ML-r2SCAN and HSE06 gives CaSm2O4 in Fd-3m a static dielectric constant κ of 14.2.